Task: estimate the ML-r2SCAN+rVV10 result for Hg4In5Te (C2/m).
Answer: shear modulus 8.9 GPa

Task: estimate the ML-r²SCAN result for Ca4CeIn2LaTe8 (#63).
Answer: shear modulus 21.2 GPa